At the ML-r²SCAN level, the HfB2/Si (110) interface, with segregated Sb shows an interface energy of 1.89 J/m².
According to ML-r²SCAN, Ca2Nd3PtAl4 (space group P-4m2) (remark: 4f levels left out) has a predicted electronic band gap of 0.00 eV.
At the ML-r²SCAN level, Zr0.58La0.32Ni0.1 glass (remark: a learned potential made the glass) shows a formation energy per atom of 0.05 eV per atom.
At the ML-r²SCAN level, a single ruthenium impurity atom in Te (space group Fm-3m) shows a solution energy relative to the elemental solute of 0.14 eV.
According to ML-r2SCAN, quasi-harmonic to first order, Fe2AgRu (space group P63/mmc) has a mean linear thermal expansion coefficient at 300 K from r2SCAN of 12.7 ppm/K.
According to an ML model of a dielectric-dependent hybrid + SOC, the BiScxIn1−xO3 (x = 0.5)–PbZrO3 heterointerface, strained to BiSc0.5In0.5O3 (001) (remark: this method failed a lab check) has a valence band offset Ev(BiSc0.5In0.5O3) − Ev(PbZrO3) of -0.12 eV.
At the ML-r2SCAN with HSE06 band edges level, Rh at the Zn position in ordered Cd0.5Zn0.5SiAs2 (space group I-4) (remark: further charges may be stable) shows a (0/−) acceptor level above the valence band of 0.99 eV.
According to ML-r2SCAN+rVV10, O5Pu2Rb2 (space group P-3) has a predicted electronic band gap of 0.81 eV.
At the ML-HSE level, Ni at the Zn position in BiPSr2Zn (space group P21/m) (remark: further charges may be stable) shows a (0/−) acceptor level above the valence band of 0.38 eV.
According to an ML model of the study of adsorption in HSE06 (starting from r2SCAN's structures), the (121) surface of Sm2Tl (space group Pmmn) has an adsorption energy E_ads of OH calculated with the HSE06 hybrid functional of -2.54 eV.
According to ML-r2SCAN with HSE06 band edges, a Mg vacancy in CsMgO9P3 (space group P-6c2) (at the allowed chemical potentials that minimize its formation energy) (remark: further charges may be stable) has a defect formation energy at mid-gap of 1.16 eV.
At the ML-r2SCAN+rVV10 level, KS2Sm (space group I-4m2) shows a conduction-band effective mass of 0.54 m₀.